Estimates, from a fitted model

For each compound: ML-estimated highest zone-centre phonon frequency [THz]; ML-estimated atomic volume [Å³]
O3PSr = 32.8, 14.7
silver chromium fluoride AgCrF4 = 18.2, 13.0
CClP = 47.9, 24
Eu2Si1.6Sn0.4O7 = 27.9, 12.8
Eu2TcCoO6 (P21/c) = 19.4, 11.8
magnesium ruthenium oxide MgRu2O5 = 21.8, 10.9
B6Ba2FK3O12 = 43.4, 13.7
cesium gallium hydride CsGaH4 = 54.3, 19.4